Crystal, Functional, Remark, n-type Schottky barrier [eV]
film of tetragonal Nb5Se4(100) on defect chalcopyrite ZnIn2Te4(100), ML-r2SCAN+rVV10 with HSE06 band edges, this method failed a lab check, 0.53
film of cubic Co2MnSi(111) on hexagonal MoS2(0001), ML-r2SCAN+rVV10 with HSE06 band edges, this method failed a lab check, 0.57